Estimated by a model fitted to DFT

Calculations on the Ti$_9$Se$_2$ (100)/PtCoO$_2$ (01$\bar{1}$2) interface with estimated r²SCAN+rVV10 yield an ideal work of separation of 4.7 J/m². Calculations on Co (0001) on top of TaN-terminated TaN (11$\bar{2}$1) (ε-TaN structure) with estimated r²SCAN+rVV10 (remark: this method has passed no lab check, and failed one on pairs that react) yield an ideal work of separation of 3.49 J/m². With estimated r²SCAN+rVV10, we obtain for P63/mmc Tm(0001) on R-3m KHoS2(0001) (remark: this method failed a lab check: work of separation) an ideal work of separation of 0.52 J/m². Calculations on the HoTl (110)/AgAlTe$_2$ (110) interface with estimated r²SCAN+rVV10 (remark: this method failed a lab check: work of separation) yield an ideal work of separation of 1.22 J/m². Calculations on the In$_6$S$_7$ (101)/CaMg$_2$As$_2$ (0001) interface with estimated r²SCAN+rVV10 yield an ideal work of separation of 0.68 J/m². With estimated r²SCAN+rVV10, we obtain for the Ru$_5$Si$_3$ (100)/Sr$_2$Si (001) interface (remark: this method failed a lab check: work of separation) an ideal work of separation of 2.54 J/m². With estimated r²SCAN+rVV10, we obtain for the TiAl$_3$ (112)/YGe (001) interface an ideal work of separation of 1.94 J/m². With estimated r²SCAN+rVV10, we obtain for the TaB (001)/CuRhO$_2$ (01$\bar{1}$2) interface (remark: this method failed a lab check: work of separation) an ideal work of separation of 3.56 J/m². With estimated r²SCAN+rVV10, we obtain for the TaRuSb (100)/InP (110) interface an ideal work of separation of 1.79 J/m². Calculations on the V (100)/CaWO$_4$ (001) interface with estimated r²SCAN+rVV10 (remark: this method failed a lab check: work of separation) yield an ideal work of separation of 2.19 J/m². With estimated r²SCAN+rVV10, we obtain for the Ti$_5$Si$_4$ (101)/PtS (101) interface (remark: this method failed a lab check: work of separation) an ideal work of separation of 2.8 J/m². With estimated r²SCAN+rVV10, we obtain for I4/mcm Nb5Si3(100) on Fddd TiGe2(111) an ideal work of separation of 3.48 J/m². With estimated r²SCAN+rVV10, we obtain for the ZrSi (001)/K$_3$As (0001) interface (remark: this method failed a lab check: work of separation) an ideal work of separation of 0.86 J/m². With estimated r²SCAN+rVV10, we obtain for the HfIr$_3$ (111)/RhF$_3$ (01$\bar{1}$2) interface (remark: this method failed a lab check: work of separation) an ideal work of separation of 2.25 J/m². With estimated r²SCAN+rVV10, we obtain for I4/mmm Cs2HgO2(110) on F-43m GaAs(110) an ideal work of separation of 0.42 J/m². Calculations on Fm-3m Ir(100) on R-3m NaInSe2(11-20) with estimated r²SCAN+rVV10 (remark: this method failed a lab check: work of separation) yield an ideal work of separation of 2.22 J/m². Calculations on Ir (111) on top of MoO$_3$ (100) (molybdite type) with estimated r²SCAN+rVV10 (remark: this method failed a lab check: a work of adhesion's change between two substrates) yield an ideal work of separation of 1 J/m². Calculations on the Sb$_2$Te$_2$Se (0001)/KBrO$_3$ (11$\bar{2}$0) interface with estimated r²SCAN+rVV10 yield an ideal work of separation of 0.22 J/m². Calculations on the NdSe (100)/YbIn (110) interface with estimated r²SCAN+rVV10 yield an ideal work of separation of 1.18 J/m². Calculations on Cmc21 BaMgF4(010) on I4/m Ba2CaWO6(101) with estimated r²SCAN+rVV10 yield an ideal work of separation of 0.97 J/m². With estimated r²SCAN+rVV10, we obtain for the Pb (100)/ScGe (001) interface an ideal work of separation of 1.13 J/m². Calculations on the WB (001)/Ga$_4$GeO$_8$ (001) interface with estimated r²SCAN+rVV10 (remark: this method failed a lab check: work of separation) yield an ideal work of separation of 1.52 J/m². Calculations on the Tc (0001)/PdTe (10$\bar{1}$0) interface with estimated r²SCAN+rVV10 yield an ideal work of separation of 2.64 J/m². With estimated r²SCAN+rVV10, we obtain for the Rh (110)/monoclinic MoO$_2$ (10$\bar{1}$) interface an ideal work of separation of 2.5 J/m².